Formula & Symmetry & Theory & Electron effective mass [m0] \\
\hline
BaSiB$_{2}$Se$_{6}$ & P1 & ML-r2SCAN+rVV10 & 0.77 \\
MnW$_{3}$P$_{6}$O$_{24}$ & R3 & ML-r2SCAN+U & 3.8 \\